Neural-network predictions for materials that may not exist (not simulated directly).

When the GeGa4Se7(10-14) surface (#164) is calculated with ML-r2SCAN+rVV10, the predicted surface electronic gap is 1.02 eV.
When a (010)-oriented surface of CrO3 (chromic anhydride) (#40) is calculated with ML-r2SCAN+rVV10, the predicted surface electronic gap is 2.20 eV.
When the Li2SiGeSe4(100) surface (#121) is calculated with ML-r2SCAN, the predicted surface electronic gap is 1.17 eV.
We ran ML-r2SCAN on the (100) surface of CePtO3 (Pbcm) and found that its predicted surface electronic gap is 0.13 eV.
We ran ML-r2SCAN on the Ti3Au4S14(10-1) surface (#15) and found that its predicted surface electronic gap is 0.73 eV.
We ran ML-r2SCAN on the (110) surface of Bi12As3PO28 (Ima2) and found that its predicted surface electronic gap is 2.67 eV.
We ran ML-r2SCAN+U on the V2CrLiO7(210) surface (#13) and found that its predicted surface electronic gap is 1.39 eV.
We ran ML-r2SCAN+U on the InYbO3(121) surface (#62) and found that its predicted surface electronic gap is 0.72 eV.
When the Ra3CO3Cl4(011) surface (#62) is calculated with ML-r2SCAN, the predicted surface electronic gap is 4.92 eV.
We ran ML-r2SCAN on the (010) surface of CaCdSe2 (Pmn21) and found that its predicted surface electronic gap is 1.88 eV.
We ran ML-r2SCAN+rVV10 on the SnCaBaSe4(010) surface (#40) and found that its predicted surface electronic gap is 2.30 eV.
When a (001)-oriented surface of TiP2O7 (titanium diphosphate) (#14) is calculated with ML-r2SCAN+U, the predicted surface electronic gap is 2.50 eV.
We ran ML-r2SCAN+U on a (311)-oriented surface of FeF2 (iron difluoride) (#136) and found that its predicted surface electronic gap is 2.27 eV.
We ran ML-r2SCAN on the (110) surface of CaMnTiN3 (P4/nmm) and found that its predicted surface electronic gap is 0.34 eV.
When the BeSiO3(001) surface (#15) is calculated with ML-r2SCAN, the predicted surface electronic gap is 5.10 eV.
We ran ML-r2SCAN+rVV10 on the (10-11) surface of NaNdSe2 (R-3m) (remark: 4f levels left out) and found that its predicted surface electronic gap is 2.02 eV.
We ran ML-r2SCAN+U on a (011)-oriented surface of LaPO4 (lanthanum(III) phosphate) (#14) and found that its predicted surface electronic gap is 5.03 eV.
We ran ML-r2SCAN on the fluorite-type germanium(IV) oxide(331) surface and found that its predicted surface electronic gap is 2.27 eV.
We ran ML-r2SCAN+U on the Mo2ZnO5(110) surface (#63) and found that its predicted surface electronic gap is 1.41 eV.
When the NiZnTe2O8(10-12) surface (#194) is calculated with ML-r2SCAN+U, the predicted surface electronic gap is 0.80 eV.
When the (101) surface of PrHo3Te6 (P21/m) is calculated with ML-r2SCAN (remark: 4f levels left out), the predicted surface electronic gap is 0.25 eV.
When the Cu2SiO4(110) surface (#62) is calculated with ML-r2SCAN+U, the predicted surface electronic gap is 0.40 eV.
When a (010)-oriented surface of AlTaO4 (aluminum orthotantalate) (#13) is calculated with ML-r2SCAN, the predicted surface electronic gap is 4.24 eV.
We ran ML-r2SCAN on the AlMg2CuTe4(011) surface (#2) and found that its predicted surface electronic gap is 1.81 eV.
We ran ML-r2SCAN+U on the Cu5CaO6(112) surface (#131) and found that its predicted surface electronic gap is 0.21 eV.
We ran ML-r2SCAN on the (11-1) surface of Sr3AlRhO6 (C2/c) and found that its predicted surface electronic gap is 1.06 eV.
We ran ML-r2SCAN on the AgSr2F8(112) surface (#71) and found that its predicted surface electronic gap is 1.07 eV.
When the PbNiScLi(110) surface (#216) is calculated with ML-r2SCAN, the predicted surface electronic gap is 0.26 eV.
We ran ML-r2SCAN on a (112)-oriented surface of NaAuO2 (sodium aurate) (#141) and found that its predicted surface electronic gap is 1.11 eV.
We ran ML-r2SCAN on the YTeO3Br(001) surface (#62) and found that its predicted surface electronic gap is 3.46 eV.
We ran ML-r2SCAN+rVV10 on the SiSF2(100) surface (#29) and found that its predicted surface electronic gap is 5.07 eV.
When the (110) surface of Ag3AsO4 (Pmn21) is calculated with ML-r2SCAN, the predicted surface electronic gap is 0.40 eV.